## TaC on AlGaN2(000-1)
ML-r²SCAN results
γ_int: -0.28 J/m²

## AuZn/GaSb(001) stack
ML-r²SCAN results
γ_int: 0.56 J/m²

## NiGa on Ge(110)
ML-r²SCAN results
γ_int: 0.81 J/m²

## ZrGe2/AlN(10-10) stack
ML-r²SCAN results
γ_int: 1.81 J/m²

## CuGa2 on ZnTe(110)
ML-r²SCAN results
γ_int: 0.71 J/m²

## ScB2/GaSb(110) stack
ML-r²SCAN results
γ_int: 1.16 J/m²

## NbH2/Ga2AsSb(001) stack
ML-r²SCAN results
γ_int: 1.02 J/m²

## Sr/diamond(111) stack
ML-r²SCAN results
γ_int: 3.20 J/m²

## Ho/c-BN(001) stack
ML-r²SCAN results
γ_int: 0.82 J/m²

## NbNi3/InAlAs2(001) stack
ML-r²SCAN results
γ_int: 0.92 J/m²

## WSi2/β-Ga2O3(010) stack
ML-r²SCAN results
γ_int: 1.95 J/m²

## V3Ir/O-terminated diamond(110) stack
ML-r²SCAN results
γ_int: -2.44 J/m²